Estimates, from a fitted model

For each compound: ML-estimated Poisson's ratio; ML-estimated heat of formation [eV/atom]; ML-estimated polycrystalline Young's modulus [gigapascals]; ML-estimated volume per atom [Å³ per atom]; ML-estimated thermal conductivity [W/(m K)]
RbYO2 0.25 -3.03 135 16.95 4.1
C2H12B2Sb2 0.30 -0.07 16.3 11.53 2.9
V0.5Zr0.5C0.87 (Fm-3m) 0.21 -0.79 398 11.49 21
PbSi 0.28 0.25 65 28.3 11
Ga0.93Y1.2Sc0.8 0.26 -0.59 93 24.5 4.5
SnSbO2I 0.27 -1.20 51 22.5 1.1
Ag6Sn5 0.36 -0.03 58 21.4 32
Te0.12Ag2S0.88 0.42 -0.12 29.7 19.58 0.24
F16KNb3 0.24 -3.20 28.4 15.21 1.2
Si2.7Ge0.3N4 0.25 -1.16 323 10.73 28
Rb2Ga2B2S7 0.26 -0.99 31.2 24.7 1.3
KPd5 0.32 -0.03 124 17.97 36
Hf4AlN3 0.24 -1.54 296 13.53 12
HHfTaN3 0.26 -1.23 332 10.13 16
Hf2TaAgO7 0.31 -3.09 192 12.31 1.8
Ga5Zr2Mg5 0.23 -0.38 113 19.43 19
Pr3InO6 0.32 -3.27 140 15.59 2.8
Ti2FePd 0.34 -0.41 146 14.60 16
TiC0.3135Se0.0165O0.58 0.25 -2.10 314 10.58 16
Cu2In0.04Ge0.96Se3 0.28 -0.30 56 21.8 1.6
SnCu5 0.33 -0.03 129 13.31 73
Re2In 0.30 0.16 258 16.57 25
Zn0.7Mn0.3O 0.36 -1.88 112 12.10 7.6
BaCdSiS4 0.29 -1.38 47.5 25.3 1.0
La0.96Y0.04 0.28 -0.03 36.2 37.3 10
Dy0.85Lu0.15 0.25 -0.07 61 31.0 9
Hf0.2Ta0.8C0.982 0.22 -0.84 504 11.21 39
K0.8Rb0.2Cl 0.28 -2.26 22.7 32.3 3.0
Sr3Co(HfN)3 0.26 -1.02 126 19.35 3.5
O4SbTm 0.30 -2.72 183 12.36 5.5
Ho0.1Er0.9VB4 0.14 -0.76 417 9.94 11
Gd2BaSm2Se7 0.28 -2.16 73 27.5 0.8